LiBe$_5$NOF$_{12}$ in No. 2; ML-r²SCAN+U; hole DOS effective mass: 21.9 m_0
La$_4$Zn$_3$Ni$_{12}$GeC$_4$ in No. 12; ML-r²SCAN; relative change in magnetic moment per unit volumetric strain, (dM/M)/(dV/V): 4.23
Hf$_2$Nb$_{11}$W$_4$O$_{25}$ in No. 162; ML-r²SCAN; DOS at E$_F$ with SOC: 0.134 per eV per atom
BiRh(SO3)3 in P212121; ML-r²SCAN; hole DOS effective mass: 10.6 m_0